Approximate values from a learned model (not calculations).

PrMnO2 in C2/m (at 300 K) was studied in ML-r2SCAN+U, where its monoisotopic lattice thermal conductivity equals 5.9 W m-1 K-1.
LiAsTeO6 in P321 was studied in ML-r2SCAN, where its lattice contribution to the thermal conductivity at 300 K (directional average, single isotope per element, r2SCAN + BTE) equals 8.1 W m-1 K-1.
Li3Zr2AgP4 in P213 (at 300 K) was studied in ML-r2SCAN, where its monoisotopic lattice thermal conductivity equals 2.79 W m-1 K-1.
GaZr3N5 in Cmcm was studied in ML-r2SCAN, where its lattice contribution to the thermal conductivity at 300 K (directional average, single isotope per element, r2SCAN + BTE) equals 9.0 W m-1 K-1.
Within ML-r2SCAN, cubic Ac₄Al₃CrO₁₂ in Im-3m (at 300 kelvin) is found to have a monoisotopic lattice thermal conductivity of 7.6 W m-1 K-1.
Within ML-r2SCAN, orthorhombic Si₄Ag₄Hg₂Te₈Se₃ in Pmn2₁ is found to have a lattice contribution to the thermal conductivity at 300 K (directional average, single isotope per element, r2SCAN + BTE) of 0.316 W m-1 K-1.
Within ML-r2SCAN+rVV10, monoclinic In₄Ga₄Sb₄AsP₃ in C2/c is found to have a lattice contribution to the thermal conductivity at 300 K (directional average, single isotope per element, r2SCAN + BTE) of 12.6 W m-1 K-1.
Within ML-r2SCAN, orthorhombic Na₂CdCl₄ in Pnma (at 300 kelvin) is found to have a monoisotopic lattice thermal conductivity of 0.77 W m-1 K-1.